Learned estimates of DFT results for materials that may not exist (not calculations):

We ran ML-r2SCAN with HSE06 band edges on GdSi2 on 6H-SiC(0001) (remark: this method failed a lab check; 4f levels left out) and found that its n-type barrier height is 0.81 eV.